These calculated values have been blurred a little, so none is exact

[approximate HSE06] HfZrO4 (Pc), Si on Hf's site next to W on Hf's site, an ordered alloy: 0/-1 level below the conduction band minimum = 1.41 eV
[approximate HSE06] wurtzite AlN, N vacancy beside a Zr atom occupying an Al site: distance of the 0/-1 level below the conduction band = 1.57 eV
[approximate HSE06] monoclinic HfO2, one C atom in place of a host O atom in the first coordination shell of Ba substituting for Hf (remark: the host may rearrange around Ba_Hf–C_O(+6); Ba_Hf–C_O(+6) may not be converged; the host may rearrange around Ba_Hf–C_O(+4); Ba_Hf–C_O(+4) may not be converged): CBM-referenced depth of ε(+6/+4) = 5.19 eV
[approximate HSE06] 4H-SiC, B_C-Ge_Si pair: transition level below conduction band (+1/0) = 2.99 eV
[approximate HSE06] 2H-MoS2 (P63/mmc), C on S's site: E_C − ε(-1/-2) = -0.36 eV
[approximate HSE06] rutile (TiO2), F-on-O substitution directly beside a single Al atom replacing Ti (remark: sensitive to the host's soft mode): depth of the +1/0 level below the CBM = 3.56 eV
[approximate HSE06] wurtzite GaN (P63mc), Cd on Ga's site next to a vacancy of Ga (remark: Cd_Ga–v_Ga(-4) may not be converged; Cd_Ga–v_Ga can rearrange into a lower defect): charge transition level (-3/-4) below the conduction band minimum = 0.13 eV
[approximate HSE06] α-Al2O3, iron on the aluminum site: transition level below conduction band (+1/0) = 6.6 eV
[approximate HSE06] crystalline InGaZnO4, with Ga and Zn ordered in rows, one N atom in place of a host O atom adjacent to a single Al atom replacing Ga: ε(+2/0) measured down from the conduction band edge = 1.9 eV
[approximate HSE06] beta-Si3N4, interstitial H beside a missing N atom (remark: the host may rearrange around v_N–H_i(0)): charge transition level (0/-2) below the conduction band minimum = 1.38 eV
[approximate HSE06] monoclinic ZrO2, first-neighbour pair formed by Sc occupying one Zr site and H at an interstitial site: ε(0/-2) measured down from the conduction band edge = 1.14 eV
[approximate HSE06] hexagonal La2O3 (P-3m1), Ge_La substitutional defect and N on the O sublattice side by side (remark: Ge_La–N_O(+6) may not be converged; Ge_La–N_O(+5) may not be converged): +6/+5 level below the conduction band minimum = 3.91 eV
[approximate HSE06] β-Ga2O3 (C2/m), Al on Ga's site next to C on O's site (remark: Al_Ga–C_O(+4) has rearranged away from the named sites; Al_Ga–C_O(+2) has rearranged away from the named sites; the host may rearrange around Al_Ga–C_O(+2)): +4/+2 level below the conduction band minimum = 2.24 eV
[approximate HSE06] bixbyite Sc2O3, vacancy of O next to interstitial H (remark: the atom fills the vacancy): transition level below conduction band (+3/+1) = 3.78 eV
[approximate HSE06] fluorite CaF2, O substituting for F paired with Y substituting for Ca: CBM-referenced depth of ε(+1/0) = 6.59 eV
[approximate HSE06] silicon, Te_Si-V_Si complex: transition level below conduction band (+1/0) = 0.6 eV